crystal & method & remark & result \\
\hline
Ca5Sb3 on GaN(000-1) & ML-r2SCAN with HSE06 band edges & this method failed a lab check & Schottky barrier to the conduction band 0.81 eV \\
amorphous Si82Mg18 oxynitride with 69% N & ML-r2SCAN+rVV10 & a learned potential made the glass & mass density (ρ) 2.91 g cm⁻³ \\
a-HfO$_2$ covered by PdSc, with 2 interfacial O atoms per nm² & ML-r2SCAN & a learned potential made the glass; this method failed a lab check & effective work function 3.58 eV \\
P63/mmc Re(10-11) on Cm ScAl3N4(010) [wurtzite (11-20)] & ML-r2SCAN+rVV10 & this method failed a lab check & work of separation per unit area 2.80 J/m^2 \\